Surrogate-model predictions

formula	method	remark	work of separation [J m⁻²]
Re(0001) on NaCl(001) (rock salt structure)	surrogate r²SCAN+rVV10	this method failed a lab check: a work of adhesion's change between two substrates	0.37
Pm-3m KTaO3(100)/Immm CsO(011) stack	surrogate r²SCAN+rVV10	-	0.29
R-3m B13C2(01-12)/P63/mmc PdTe(10-10) stack	surrogate r²SCAN+rVV10	-	1.96
Fm-3m Pt(110)/Pm-3m HoTl(110) stack	surrogate r²SCAN+rVV10	-	4.67
Pmmn RuB2(110)/Fm-3m YSe(100) stack	surrogate r²SCAN+rVV10	-	1.98
R-3m NaScO2(0001)/Cmme Pb2OClF(001) stack	surrogate r²SCAN+rVV10	-	0.53
P-3m1 CaCd2Sb2(01-11)/P63mc InN(10-10) stack	surrogate r²SCAN+rVV10	-	1.21
CuAl2-type Ta2Si(101) with a Hf(0001) overlayer	surrogate r²SCAN+rVV10	this method has passed no lab check, and failed one on pairs that react	4.18
P63/mmc Os(0001)/R-3c ScBO3(10-11) stack	surrogate r²SCAN+rVV10	this method failed a lab check: work of separation	0.9
Pm-3m SrTiO3(110)/P-3m1 La2O2S(01-11) stack	surrogate r²SCAN+rVV10	-	0.83
P63/mmc NiAs(10-11)/P63/mmc Nb2GaC(0001) stack	surrogate r²SCAN+rVV10	-	4.19
P63mc MoN(10-10)/Pm-3m LaCd(110) stack	surrogate r²SCAN+rVV10	-	2.99
Pca21 HfO2(110)/P63mc CuI(11-20) stack	surrogate r²SCAN+rVV10	-	0.61
P63/mmc Mg(10-11)/Cmcm NiB(010) stack	surrogate r²SCAN+rVV10	-	2.7
Pn-3m Cu2O(110) on Fm-3m RbI(110)	surrogate r²SCAN+rVV10	-	0.78
Pm-3m ScPt(110)/Fd-3m ZrMo2(110) stack	surrogate r²SCAN+rVV10	-	3.38
Pm-3n Nb3Au(100)/P-3m1 Tm2O2S(01-11) stack	surrogate r²SCAN+rVV10	this method failed a lab check: work of separation	2.1
Fm-3m Co2MnAl(111) on F-43m GaP(110)	surrogate r²SCAN+rVV10	this method failed a lab check: work of separation	2.89
Pmmn Ag3Sn(001)/R-3m AgInO2(01-12) stack	surrogate r²SCAN+rVV10	this method failed a lab check: work of separation	0.94
I-42m Zr3GeO8(101) on Cmc21 Ag2GeS3(100)	surrogate r²SCAN+rVV10	-	0.75
Pm-3m BaNbO3(100)/Fm-3m K2SiF6(110) stack	surrogate r²SCAN+rVV10	this method failed a lab check: work of separation	0.58
I-4 BAsO4(100)/I4/mmm Rb2CaH4(001) stack	surrogate r²SCAN+rVV10	-	0.34
I4/mmm TiGa3(101)/P63/mmc Nb2AlC(0001) stack	surrogate r²SCAN+rVV10	-	3.98
P-3m1 AgScSe2(0001)/Pnma BaCl2(100) stack	surrogate r²SCAN+rVV10	-	0.41